We used a machine-learned model to estimate what the named method would give for every value below; these are not calculations or measurements. Some random noise has been added.

This section concerns a vacancy with two In and one Mg on neighbouring lattice sites in Ge (remark: all defects neutral), whose overall binding energy in estimated HSE06 hybrid DFT is 3.57 eV.
For a system consisting of a vacant site bordered by two B in substitutional positions in diamond cubic elemental silicon (Fd-3m) with an interstitial zinc atom attached, the estimated HSE06 hybrid DFT capture energy (drop in energy on adding one neutral interstitial to the neutral cluster) is 4.3 eV.
The table lists the estimated HSE06 hybrid DFT neutral-pair binding energy for the 1NN complex of an extra titanium atom on the monolayer with an extra gold atom on the monolayer in MoTe2 monolayer as about 1.83 eV.
With exchange and correlation described by estimated r2SCAN+rVV10, the relaxed separation energy per unit area for a layer of Fe (110) on a substrate of B-terminated TiB2 (0001) with chlorine at an areal density of 6.3 nm^-2 sandwiched between them (remark: this method has passed no lab check, and failed one on pairs that react) is 1.4 J/m2.
Note that the estimated r2SCAN meta-GGA interfacial segregation energy for substitutional phosphorus on the Si site where Y (hcp) meets Si (111) (remark: an idealized interface) is -2.67 eV.
[estimated HSE06 hybrid DFT] The binding energy of the complex (positive means attraction) for neutral defects for O on P's site next to S on P's site in zinc-blende GaP (F-43m) is -0.1 eV.
When P on O's site next to interstitial Zn in theta-Al2O3 (C2/m) is treated with estimated HSE06 hybrid DFT, the binding energy E$_{b}$ (energy released on pairing) for neutral pair from neutral constituents is 4.1 eV.
